These calculated values have been blurred a little, so none is exact.

System: HfSeS/GeSe bilayer (remark: this method failed a lab check: barrier for holes); functional: approximate r²SCAN+rVV10 with HSE06 band edges; band offset VBM(GeSe) − VBM(HfSeS): 1.16 eV.
The approximate HSE result for the (+1/-1) defect level above the top of the valence band of the (F_{i}–O_{i}) defect complex in 4H-SiC is about 0.61 eV.
For Sn substituting for Si in atomic layer 1 of the interface between amorphous Hf0.50Si0.50 and Si (site 2, coordinated by 3 Hf and 3 Si, sample 3), the segregation energy E_seg from the bulk expected from approximate HSE06 + SOC is about 0.09 eV.
Next is the C-on-As or C-on-P substitutional defect at the interface of In0.5Ga0.5P on (001) GaAs (1.56×10¹⁴/cm²), where approximate r²SCAN puts the relative energy (substituting for As in atomic layer 3 of GaAs, vs. main interface site) at about 0.1 eV.
Within approximate HSE, the E_bind (Fermi energy at the conduction band edge, energy released on pairing) for the (In_{Hf}–In_{Hf}) defect complex in monoclinic HfO2 (P21/c, No. 14) comes to 0.0 eV.
[approximate r²SCAN+rVV10 with HSE06 band edges] The band offset CBM(Na2Te) − CBM(Ba2ZrS4) for cubic Na2Te(110)/tetragonal Ba2ZrS4(001) is about 1.94 eV.
Going by approximate r²SCAN, the impurity-vacancy binding energy (positive for attraction) for migration of the Zn_{Ti}–Va_{Ti} pair in hcp Ti should be about 0.0 eV.
With approximate HSE06 + SOC, the band offset VBM(Ge) − VBM(Zn0.5Cd0.25Mg0.25S0.6875Se0.3125) for a Ge/Zn0.5Cd0.25Mg0.25S0.6875Se0.3125 heterostructure on Ge(110) is 2.0 eV.
We consider PtTe2/PtTeSe bilayer (remark: unreliable, as it has next to no gap), for which the approximate r²SCAN+rVV10 with HSE06 band edges band offset CBM(PtTe2) − CBM(PtTeSe) is -0.10 eV.
[approximate r²SCAN] The ΔEm for 3D migration for B_{i} diffusion in InP (charge state +1) is 0.9 eV.
